Surrogate-model predictions

Task: estimate the estimated HSE06 result for a nearest-neighbor pair of phosphorus at an oxygen site and manganese on the lanthanum site in hexagonal La2O3 (P-3m1) (remark: shallow levels aren't counted).
Answer: -2/-3 level below the conduction band minimum 1.07 eV

Q: What does ML-HSE give for Fe on W's site next to interstitial vanadium (V, which isn't a vacancy) in 2H-WS2 (P63/mmc) (remark: shallow levels aren't counted)?
A: The (0/-) defect level below the bottom of the conduction band is 0.05 eV.